Values estimated by a neural network for known or invented materials (not simulated directly):

Task: estimate the ML-r²SCAN+rVV10 result for RbBi$_{2}$Se$_{4}$ in #2.
Answer: electron effective mass 0.41 m0

Task: estimate the ML-r2SCAN result for KLiSn$_{2}$Te$_{3}$ in #2.
Answer: electron effective mass 0.38 m0

Q: What does ML-r²SCAN+rVV10 give for BaMnSe$_{3}$ in #9?
A: The electron effective mass is 1.00 m0.

Q: What does ML-r2SCAN give for Ca2Nb2O7 in P-31m?
A: The electron effective mass is 3.9 m0.

Task: estimate the ML-HSE06 with spin-orbit coupling where it matters, over all directions result for CaGa$_{3}$BO$_{7}$ in #5.
Answer: electron effective mass 0.42 m0

Q: What does ML-r²SCAN+rVV10 give for KNpCl$_{6}$ in #148?
A: The electron effective mass is 12.7 m0.

Q: What does ML-r²SCAN+rVV10 give for Ca$_{2}$SbI in #166?
A: The electron effective mass is 0.43 m0.

Task: estimate the ML-r2SCAN result for Bi$_{2}$WO$_{6}$ in #61.
Answer: electron effective mass 1.30 m0

Q: What does ML-r2SCAN give for SrAgScSe$_{2}$S in #63?
A: The electron effective mass is 0.90 m0.

Q: What does ML-r2SCAN give for V$_{2}$O$_{5}$ in #84?
A: The electron effective mass is 1.71 m0.

Q: What does ML-r²SCAN+rVV10 give for C$_{10}$H$_{4}$N$_{2}$S$_{6}$ in #2?
A: The electron effective mass is 3.6 m0.

Task: estimate the ML-r²SCAN, without spin-orbit coupling, over all directions result for MgCdSe$_{2}$ in #166.
Answer: electron effective mass 0.241 m0

Q: What does ML-r²SCAN+rVV10 give for CH7F5O4Zr in Pnma?
A: The electron effective mass is 21.6 m0.

Q: What does ML-r²SCAN+rVV10 give for CsTlGeTe$_{2}$S in #65?
A: The electron effective mass is 0.58 m0.

Q: What does ML-r²SCAN+rVV10 give for Rb$_{3}$TaS$_{4}$ in #62?
A: The electron effective mass is 2.28 m0.

Q: What does ML-r2SCAN give for Rb$_{2}$SrZnF$_{6}$ in #225?
A: The electron effective mass is 0.50 m0.